{"formula": "Fe2P on β-Ga2O3(100)", "xc": "ML-r2SCAN with HSE06 band edges", "remark": "this method failed a lab check", "φBn [eV]": 0.55}
{"formula": "ZrNi3 in contact with 3C-SiC (100)", "xc": "ML-r2SCAN with HSE06 band edges", "remark": "this method failed a lab check", "φBn [eV]": 0.61}
{"formula": "Ti3Au in contact with silicon (100), with interfacial Pt", "xc": "ML-r2SCAN with HSE06 band edges", "remark": "this method failed a lab check", "φBn [eV]": 0.42}
{"formula": "ZrAg in contact with zinc oxide (10-10)", "xc": "ML-r2SCAN with HSE06 band edges", "remark": "this method failed a lab check", "φBn [eV]": -0.31}